Estimates, from a fitted model

Columns: ML-estimated energy gap [electron volts]; ML-estimated Debye temperature θ_D [K]; ML-estimated coefficient of thermal conductivity [W m⁻¹ K⁻¹]; ML-estimated bulk modulus [GPa]
Y$_{1.95}$Zn$_{0.05}$Ru$_{2}$O$_{7}$ 0.72, 510, 4.13, 198
K3PrMo2O6 2.18, 365, 2.60, 83
Gd0.04Ru0.96SeTe 0.64, 341, 5.4, 127
Tl$_{5}$H$_{4}$(SH$_{3}$)$_{2}$Br$_{3}$ 3.09, 126, 0.86, 15.8
Cd0.3Ca0.7O 4.14, 512, 6.0, 120
Cd$_{4}$Ge$_{0.8}$O$_{0.2}$S$_{6}$Ni$_{0.005}$ 2.44, 225, 1.54, 47.5
AlTmAg$_{2}$Se$_{4}$ 1.99, 191, 0.493, 54
Er(CuS)$_{3}$ 1.65, 289, 1.25, 80
Ge$_{0.969}$Ga$_{0.0239}$Bi$_{0.0021}$Mo$_{0.005}$O$_{2}$ 4.59, 474, 15.6, 94
V$_{0.85}$Nb$_{0.15}$Fe$_{0.9}$Bi 0.19, 262, 4.86, 103
KSnAsSe$_{5}$ 1.60, 161, 0.72, 17.8
CoBi2MoO7 2.21, 267, 1.39, 67
Rb$_{4}$V$_{2}$O$_{7}$ (P-1) 3.42, 228, 1.22, 28.7
In$_{6}$PbS$_{10}$ 1.83, 240, 1.08, 56
NaReSO$_{3}$ 2.81, 244, 2.66, 31.8
Cu2ZnSn0.06Ge0.94S4 2.07, 344, 3.41, 83